Estimates for ideal, clean interfaces

Within estimated r2SCAN+rVV10, a film of tetragonal Hf₅Te₄(110) on orthorhombic CdP₂(100) (remark: this method failed a lab check: work of separation) is found to have a work of separation per unit area of 0.78 J/m^2. Within estimated r2SCAN+rVV10, a film of tetragonal TiGa₃(001) on cubic Ca₂Ta₂O₇(100) (remark: this method failed a lab check: work of separation) is found to have a work of separation per unit area of 0.96 J/m^2. a film of hexagonal Nb₄AlC₃(0001) on rhombohedral RbTmO₂(101̄4) was studied in estimated r2SCAN+rVV10 (remark: this method failed a lab check: work of separation), where its work of separation per unit area equals 1.42 J/m^2. Within estimated r2SCAN+rVV10, a film of cubic Cu(111) on hexagonal MgB₂(101̄1) is found to have a work of separation per unit area of 2.93 J/m^2. a film of hexagonal Pt₂B(0001) on cubic BN(111)B was studied in estimated r2SCAN+rVV10 (remark: this method failed a lab check: work of separation), where its work of separation per unit area equals 1.94 J/m^2. a film of cubic ScNi₂(111) on cubic Ge(111) was studied in estimated r2SCAN+rVV10 (remark: this method failed a lab check: work of separation), where its work of separation per unit area equals 2.77 J/m^2. a film of cubic Pd(111) on cubic ZnSe(111)B was studied in estimated r2SCAN+rVV10 (remark: this method failed a lab check: work of separation), where its work of separation per unit area equals 1.62 J/m^2. Within estimated r2SCAN+rVV10, a film of orthorhombic CsO(010) on trigonal CaI₂(0001) is found to have a work of separation per unit area of 0.27 J/m^2. a film of cubic ZrRu(111) on cubic Pd(100) was studied in estimated r2SCAN+rVV10, where its work of separation per unit area equals 4.3 J/m^2. Within estimated r2SCAN+rVV10, P63/mcm Mn5Ge3(10-10) on R-3c AlF3(01-12) (remark: this method failed a lab check: work of separation) is found to have a work of separation per unit area of 0.52 J/m^2. Within estimated r2SCAN+rVV10, a film of tetragonal Co₂B(110) on cubic LaCd(110) is found to have a work of separation per unit area of 3.55 J/m^2. a film of rhombohedral B₁₃C₂(0001) on hexagonal Ti(0001) was studied in estimated r2SCAN+rVV10, where its work of separation per unit area equals 5.7 J/m^2.